Properties predicted by machine learning for real and hypothetical materials (not first-principles results).

Q: What does ML-r2SCAN+rVV10 give for V(110) on LiGaO2(100) (β-NaFeO2 structure) (remark: this method failed a lab check)?
A: The work of separation (WoS) is 3.0 J m-2.